Estimates, from a fitted model

# ML-estimated formation enthalpy [eV/atom]; ML-estimated Debye θ [K]; ML-estimated Young's modulus [GPa]
Cs2Hf4O9 = -3.46, 344, 158
Mg10GeSe2S9 = -1.56, 453, 109
TiCu3 = -0.08, 354, 144
ZrAl1.8816Ba0.0784 = -0.54, 490, 188
Li3CrN = -0.40, 559, 109
ErGaO3 = -3.14, 486, 224
Cu0.92Ni2.07Se0.2S3.8 = -0.41, 333, 91
Rb2LaTiF9 = -3.70, 261, 47.9
YbCo = -0.17, 200, 73
palladium monochloride (PdCl) = -0.47, 171, 31.4
MoSn2O6 [C2/m] = -1.95, 514, 225
Pr6Sn5 = -0.85, 209, 76
RuP3 = -0.58, 571, 286
CuHgOCl = -0.64, 152, 32.6
NdIr = -0.61, 183, 82
Zn3Ir = -0.26, 302, 141